Machine-learning estimates, not calculations

When the MoGe$_2$ (001)/AgAuF$_4$ (110) interface is calculated with surrogate r2SCAN+rVV10 (remark: this method failed a lab check: work of separation), the work of separation is 2.31 J/m^2.
We ran surrogate r2SCAN+rVV10 on P63/mmc Ti2GaC(0001) on Pmmn CrSBr(001) (remark: this method failed a lab check: work of separation) and found that its work of separation is 1.05 J/m^2.
When the Mo$_3$Ge (100)/TaC (100) interface is calculated with surrogate r2SCAN+rVV10, the work of separation is 2.98 J/m^2.
When the TiGe$_2$ (111)/Pd (111) interface is calculated with surrogate r2SCAN+rVV10, the work of separation is 3.34 J/m^2.
We ran surrogate r2SCAN+rVV10 on I4/mmm NbPd3(001) on I4/mcm Ni2B(101) and found that its work of separation is 4.55 J/m^2.
We ran surrogate r2SCAN+rVV10 on P6/mmm VB2(10-11) on Fm-3m Ni(111) and found that its work of separation is 4.14 J/m^2.
We ran surrogate r2SCAN+rVV10 on the Ba$_3$Nb$_2$O$_8$ (0001)/SnO$_2$ (100) interface and found that its work of separation is 0.53 J/m^2.
When the Pb (100)/Y$_2$BiO$_2$ (103) interface is calculated with surrogate r2SCAN+rVV10, the work of separation is 0.7 J/m^2.
We ran surrogate r2SCAN+rVV10 on a Zn (0001) coating on Ca-terminated CaSnO$_3$ (010) (orthorhombic perovskite type) (remark: this method failed a lab check: a work of adhesion's change between two substrates) and found that its work of separation is 0.85 J/m^2.
When I4/mmm SrO2(001) on P41212 SiO2(001) is calculated with surrogate r2SCAN+rVV10, the work of separation is 1.64 J/m^2.
When the Li$_2$Te (111)/rhombohedral MoS$_2$ (0001) interface is calculated with surrogate r2SCAN+rVV10, the work of separation is 0.25 J/m^2.
When F-43m SiC(110) on Pnma GdGaO3(001) is calculated with surrogate r2SCAN+rVV10, the work of separation is 3.58 J/m^2.
We ran surrogate r2SCAN+rVV10 on the ScAl$_3$ (100)/PdS$_2$ (001) interface (remark: this method failed a lab check: work of separation) and found that its work of separation is 1.36 J/m^2.
When the Sr$_2$NI (11$\bar{2}$0)/Ca$_2$Si (001) interface is calculated with surrogate r2SCAN+rVV10, the work of separation is 0.82 J/m^2.
When the CoSi$_2$ (111)/SnO$_2$ (100) interface is calculated with surrogate r2SCAN+rVV10 (remark: this method failed a lab check: work of separation), the work of separation is 1.94 J/m^2.
When the CoSi$_2$ (110)/Rb$_2$HgO$_2$ (101) interface is calculated with surrogate r2SCAN+rVV10 (remark: this method failed a lab check: work of separation), the work of separation is 0.44 J/m^2.
We ran surrogate r2SCAN+rVV10 on P-3m1 Ti2O(10-10) on Pm-3m MgPd(110) and found that its work of separation is 3.14 J/m^2.
We ran surrogate r2SCAN+rVV10 on the WB$_2$ (10$\bar{1}$2)/AlN (10$\bar{1}$0) interface (remark: this method failed a lab check: work of separation) and found that its work of separation is 2.07 J/m^2.
We ran surrogate r2SCAN+rVV10 on the TiSi$_2$ (111) (Fddd)/Ti (10$\bar{1}$0) interface and found that its work of separation is 4.05 J/m^2.
We ran surrogate r2SCAN+rVV10 on the Pd$_3$Sn (111)/cubic ZnS (110) interface (remark: this method failed a lab check: work of separation) and found that its work of separation is 0.86 J/m^2.
When Pm-3m HoRh(110) on P-4m2 AlGaAs2(112) [zincblende (110)] is calculated with surrogate r2SCAN+rVV10 (remark: this method failed a lab check: work of separation), the work of separation is 2.11 J/m^2.
We ran surrogate r2SCAN+rVV10 on the NbSe$_2$ (0001)/Li$_2$PdO$_2$ (011) interface (remark: this method failed a lab check: work of separation) and found that its work of separation is 0.52 J/m^2.
When the TbAs (100)/Cr$_3$C$_2$ (001) interface is calculated with surrogate r2SCAN+rVV10, the work of separation is 2.5 J/m^2.
When the Be (0001)/InGaN$_2$ (100) [wurtzite (11-20)] interface is calculated with surrogate r2SCAN+rVV10 (remark: this method failed a lab check: work of separation), the work of separation is 2.17 J/m^2.
When the Ti$_3$InN (100)/Mg (0001) interface is calculated with surrogate r2SCAN+rVV10, the work of separation is 2.03 J/m^2.
When the ZrW$_2$ (111)/V$_3$Ge (110) interface is calculated with surrogate r2SCAN+rVV10, the work of separation is 5.82 J/m^2.
When the Ni$_2$Si (100)/Mo$_3$Si (110) interface is calculated with surrogate r2SCAN+rVV10, the work of separation is 4.81 J/m^2.
We ran surrogate r2SCAN+rVV10 on the YGe (001)/Pt (111) interface and found that its work of separation is 3.65 J/m^2.
When the triclinic HfZrO$_4$ (101) [baddeleyite (-101)]/SrO$_2$ (001) interface is calculated with surrogate r2SCAN+rVV10, the work of separation is 1.21 J/m^2.
When the Ag (100)/PtGe (001) interface is calculated with surrogate r2SCAN+rVV10, the work of separation is 1.97 J/m^2.
When P63/mmc V2GaC(0001) on P-1 Ca2V2O7(001) is calculated with surrogate r2SCAN+rVV10 (remark: this method failed a lab check: work of separation), the work of separation is 2.55 J/m^2.
We ran surrogate r2SCAN+rVV10 on a rhombohedral RbLaS2(10-11)/trigonal CaMg2As2(0001) stack and found that its work of separation is 0.51 J/m^2.